According to ML-r2SCAN+rVV10, Y2S3 (10-1) on a MgSe (100) substrate has an interface dipole of 0.24 eV.
At the ML-r2SCAN+rVV10 level, Ga4GeO8 (001) on a Sr2TiO4 (001) substrate shows an interface dipole of 3.07 eV.
According to ML-r2SCAN+rVV10, Th (100) on a ZnO (0001)B substrate, lattice match 2 has an interface dipole of -0.51 eV.
According to ML-r2SCAN+rVV10, Fm-3m ScSb(100) on P4/nmm SrTiN2(001) has an interface dipole of 2.35 eV.
At the ML-r2SCAN+rVV10 level, RbAlF4 (001) on a Bi12GeO20 (100) substrate shows an interface dipole of -1.07 eV.
At the ML-r2SCAN+rVV10 level, GeSb2Te4 (0001) on a CsS (011) substrate shows an interface dipole of 1.53 eV.
At the ML-r2SCAN+rVV10 level, Mg3Sb2 (10-11) on an YNbO4 (010) substrate shows an interface dipole of 0.04 eV.
According to ML-r2SCAN+rVV10, Pnma Ca3AsN(100) on Cmcm CaPtO3(010) has an interface dipole of -1.73 eV.